Predictions of a model fitted to DFT for possibly hypothetical materials (not calculations):

## Zn (10-10)/ML Sb2Te3 contact
ML-r2SCAN+rVV10 with HSE06 band edges results
remark: this method failed a lab check
Schottky barrier height for electrons: -0.15 eV

## monoclinic Ce2BrCl5 (Pm)
ML-r2SCAN+U results
effective mass of holes: 32.1 m0

## KHC4O4Cl2 (P1)
ML-DFT-r2SCAN results
remark: without LO-TO splitting
maximum zone-center phonon frequency (no LO-TO splitting): 2452 cm-1

## Ni3Lu–ZrO2 interface
ML-DFT-r2SCAN results
remark: a learned potential made the glass; this method failed a lab check
effective work function (EWF): 3.89 eV